Estimates only: a machine-learned model predicted what each named method would give, and no value below is a calculation or measurement. Some random noise has been added.

Based on ML-HSE, the E_bind for neutral defects (> 0 is attractive) for the Na_In–Ba_In center in bixbyite In2O3 (Ia-3, cubic) is estimated at 0.4 eV.
[ML-HSE] The binding energy (positive if they attract) (between neutral defects) for a Na–Ga defect pair (Na_Ge–Ga_Si) in zinc-blende SiGe (an ordered alloy) is 0.7 eV.
Based on ML-HSE, the complex binding energy (sum of the two neutral formation energies minus that of the neutral pair) for one H atom adsorbed on the sheet directly beside an added H atom on top of the layer in 1L-WS₂ is estimated at 3.19 eV.
Applied to Sc at an interstitial site at the SiGe(110) face beneath a layer of Mo (remark: an idealized interface), ML-r²SCAN gives the segregation energy (dopant energy at the best interface site minus that inside the semiconductor) as -2.6 eV.
